crystal & space group & functional & resistivity times mean free path along worst axis [×10⁻¹⁶ Ω m²] \\
\hline
NbMgCu2Ga2 & P-3m1 & ML-DFT (r2SCAN) & 18 \\
Cu8InGa2 & C2/m & ML-DFT (r2SCAN) & 11 \\
Y6Pt2Ga & Immm & ML-DFT (r2SCAN) & 47 \\
orthorhombic Ca$_3$Ti$_6$Nb$_6$Si$_{20}$Pt$_3$ & Pnma, orthorhombic & ML-DFT (r2SCAN) & 107 \\
tetragonal Zn$_2$CuSi$_2$Pt$_6$ & P4/mmm, tetragonal & ML-DFT (r2SCAN) & 18 \\
tetragonal Zr$_5$Fe$_2$Ir & I4/mmm, tetragonal & ML-DFT (r2SCAN) & 19 \\
SrRuRh3Ga & Pmma & ML-DFT (r2SCAN) & 26 \\
tetragonal CuIr$_7$Ru & I4/mmm, tetragonal & ML-DFT (r2SCAN) & 11 \\
Ba3Ca2ScCr2 & P4/mmm & ML-DFT (r2SCAN) & 89 \\
tetragonal U$_2$Re$_3$La$_5$ & P4/mnc, tetragonal & ML-DFT (r2SCAN) & 42 \\
monoclinic Rb$_2$SrCu$_3$F$_{12}$ & C2/m, monoclinic & ML-DFT (r2SCAN) & 426 \\
orthorhombic Mn$_3$TaRh$_4$ & Pmmm, orthorhombic & ML-DFT (r2SCAN) & 39 \\
rhombohedral La$_2$Ti$_4$Al$_6$Fe$_9$ & R3m, rhombohedral & ML-DFT (r2SCAN) & 54 \\
Eu2HgPdRu6 & I-42m & ML-DFT (r2SCAN) & 34 \\
orthorhombic V$_6$Ni$_5$ & Immm, orthorhombic & ML-DFT (r2SCAN) & 20 \\
orthorhombic Ta$_6$Pd$_5$Pt & Immm, orthorhombic & ML-DFT (r2SCAN) & 10 \\
CaNiCo & Cm & ML-DFT (r2SCAN) & 29 \\
monoclinic Y$_2$Pt$_2$In$_3$ & C2/m, monoclinic & ML-DFT (r2SCAN) & 22 \\
rhombohedral Sc$_8$PSe$_4$S$_3$ & R$\bar{3}$m, rhombohedral & ML-DFT (r2SCAN) & 36 \\
orthorhombic Mg$_{14}$AlSn & Amm2, orthorhombic & ML-DFT (r2SCAN) & 15 \\
trigonal HfTa$_2$TiNi$_2$Pt$_{14}$ & P3m1, trigonal & ML-DFT (r2SCAN) & 47 \\
tetragonal Ba$_4$Zn$_3$Bi$_8$ & P$\bar{4}$m2, tetragonal & ML-r2SCAN+rVV10 & 304 \\
Fe4Rh2Pd2Pt & C2/m & ML-DFT (r2SCAN) & 16 \\
tetragonal Hf$_5$Mg & P4/mmm, tetragonal & ML-DFT (r2SCAN) & 28 \\
Zr6NiGa2 & P-62m & ML-DFT (r2SCAN) & 25 \\
tetragonal LiIn$_2$Ge$_2$Se$_5$ & P4mm, tetragonal & ML-r2SCAN+rVV10 & 147 \\
rhombohedral Zr$_4$Co$_2$In$_3$Ga$_2$ & R3m, rhombohedral & ML-DFT (r2SCAN) & 73 \\
orthorhombic Zn$_5$Ge$_2$ & Cmcm, orthorhombic & ML-DFT (r2SCAN) & 21 \\
MnSc$_{3}$C$_{4}$ & #12 & ML-DFT (r2SCAN) & 53 \\
tetragonal Ca$_{11}$Rh$_{10}$ & I4/mmm, tetragonal & ML-DFT (r2SCAN) & 27 \\
SnGa8Ir4 & I4/mmm & ML-DFT (r2SCAN) & 22 \\
MnCr4Al3 & Pmmm & ML-DFT (r2SCAN) & 58 \\